Crystal, Space group, Theory, Effective mass of holes [mₑ]
BaSrBiNbO6, P222, ML-r²SCAN, 0.62
H3MgO7SSm, Pnma, ML-r2SCAN+U, 6.2
C12H10Sc3Ru2Sb, P-1, ML-r2SCAN+rVV10, 4.4
As2BeCs2Rb2, R-3m, ML-r2SCAN+rVV10, 1.79
F11KNiZr2, C2/m, ML-r2SCAN+U, 30.4
K3Th2H3S7, Pmm2, ML-r2SCAN+rVV10, 1.58
H21Pt2C22NCl2O7, P-1, ML-r2SCAN+rVV10, 10.3
Ni10H15CaNO9As2, P-1, ML-r2SCAN+rVV10, 8.2